Surrogate-model predictions for materials that may not exist (not first-principles results):

Within ML-r²SCAN+rVV10 with HSE06 band edges, P4/mmm TaRu(101) on Imma Zn2SnO4(101) [spinel (111)] (remark: this method failed a lab check) is found to have an n-SBH of -0.34 eV.